Q: What does ML-r2SCAN with HSE06 band edges give for N(O) in La2Pd2O5 (P4_2/m) (remark: further charges may be stable)?
A: The (-/0) defect level above the top of the valence band is 1.61 eV.